Os(0001) contact to ML PtSe₂ | ML-r²SCAN+rVV10 with HSE06 band edges (remark: this method failed a lab check) | n-type SBH: 1.1 eV
Pd(100) contact to ML SnO | ML-r²SCAN+rVV10 with HSE06 band edges (remark: this method failed a lab check) | n-type SBH: 2.1 eV
monolayer Sb2Te3 on Ag(110) | ML-r²SCAN+rVV10 with HSE06 band edges (remark: this method failed a lab check) | n-type SBH: -0.3 eV
PtTe₂ contact to ML ZrS₃ | ML-r²SCAN+rVV10 with HSE06 band edges (remark: this method failed a lab check) | n-type SBH: 0.1 eV
Ti₂CCl₂ contact to ML InSe | ML-r²SCAN+rVV10 with HSE06 band edges (remark: this method failed a lab check) | n-type SBH: 0.7 eV
VS₂ contact to ML MoSSe (S side down) | ML-r²SCAN+rVV10 with HSE06 band edges (remark: this method failed a lab check) | n-type SBH: 1.1 eV
Ru(10-10) contact to ML InSe | ML-r²SCAN+rVV10 with HSE06 band edges (remark: this method failed a lab check) | n-type SBH: 1.0 eV
Ti(0001) contact to ML InSe | ML-r²SCAN+rVV10 with HSE06 band edges (remark: this method failed a lab check) | n-type SBH: 1.0 eV